Q: What does ML-r²SCAN give for Ba7LuGaO5 (113) (P4/nmm)?
A: The surface energy is 0.43 J/m².

Q: What does ML-r²SCAN give for Ca5SnBr12 (20-1) (C2/m)?
A: The surface energy is 0.11 J/m².

Task: estimate the ML-r2SCAN+rVV10 result for the (110) surface of LiLuGe2O6 (C2/c).
Answer: surface energy 1.04 J/m²

Q: What does ML-r2SCAN+rVV10 give for La3Ir2InGe6 (021) (Cmmm)?
A: The surface energy is 1.27 J/m².